This document contains no calculations or measurements, only machine-learned estimates of what each named method would give. Some random noise has been added.

Density functional theory with ML-predicted DFT (r2SCAN) puts the segregation energy (dopant energy at the best interface site minus that inside the semiconductor) for an interstitial Al atom at the plane of contact between Pd2Ge and Ge(111) (remark: an idealized interface) at -3.1 eV.
The ML-predicted DFT (r2SCAN) prediction for the bulk-to-interface transfer energy (dopant energy at the best interface site minus that in the semiconductor) of interstitial Ru at an interface site in the alpha-FeSi2/Si(100) stack (remark: an idealized interface) is -2.9 eV.
The ML-predicted DFT (r2SCAN) prediction for the best-site segregation energy (interface minus semiconductor interior) of Zn on the Ge sublattice at the plane of contact between HfN and Ge(110) (remark: an idealized interface) is 0.1 eV.
For the Cr interstitial attached to a vacancy decorated with two Al on adjacent substitutional sites in diamond cubic Si (Fd-3m) (remark: all defects neutral), the interstitial-to-cluster binding energy expected from ML-predicted hybrid DFT (HSE06) is about 2.44 eV.
Estimated work of separation after relaxation for the Cu(001)-on-Sr-terminated SrMoO3(001) interface carrying 14.0 atoms/nm² of S (remark: this method has passed no lab check, and failed one on pairs that react) (ML-predicted r²SCAN+rVV10): 1.55 J/m².
The relaxed work of separation (cost per unit area of detaching the film, with the impurity on the more favourable face) that ML-predicted r²SCAN+rVV10 assigns to an overlayer of Ni(001) on N-terminated ε-TaN-structured TaN(11-21) with 1/4 ML of O at the buried interface (remark: this method has passed no lab check, and failed one on pairs that react) is 2.0 J/m².
The ML-predicted DFT (r2SCAN) value of the interface segregation energy (lowest-energy interface site minus semiconductor bulk site) for an interstitial C atom at the Cd/Si(110) interface (remark: an idealized interface) is -1.2 eV.
Within ML-predicted DFT (r2SCAN), the work of separation (relaxed separated slabs minus the joined interface, per unit area, with the impurity on its preferred side) for RuAl(110) on NiGe(011) with F at 9.8 atoms per nm² where the two meet (remark: not checked against measurements) comes to 0.4 J/m².
Going by ML-predicted hybrid DFT (HSE06), the binding energy (positive if they attract) (between neutral defects) for a defect pair of Al-site Be and As-site C in AlAs should be about 0.32 eV.
For interstitial Al next to interstitial Al in zinc-blende SiGe (F-43m, an ordered alloy), the binding energy (positive if they attract) (between neutral defects) at the ML-predicted hybrid DFT (HSE06) level of theory is 1.4 eV.
Question: For the defect in diamond-cubic germanium (Fd-3m) made by adding an extra Mo atom between lattice sites to a dopant-vacancy complex of composition As4V, what is the interstitial binding energy (relative to the existing neutral cluster and a distant neutral interstitial, positive if bound) in ML-predicted hybrid DFT (HSE06)? Answer: 2.02 eV.
The dopant segregation energy that ML-predicted DFT (r2SCAN) assigns to an extra Mo atom between lattice sites located at the SiGe(100)/HfSi boundary (remark: an idealized interface) is -3.1 eV.
Note that the ML-predicted DFT (r2SCAN) segregation energy (dopant energy at the best interface site minus that inside the semiconductor) for O at an interstitial site in the interfacial region of YSb/Ge(100) (remark: an idealized interface) is about -2.3 eV.
With ML-predicted DFT (r2SCAN), the interfacial segregation energy (energy at the preferred interface site, taking the semiconductor interior as zero) for interstitial Cu where TiSb (relaxed from COD 1531830) meets Si(100) (remark: an idealized interface) is -1.4 eV.
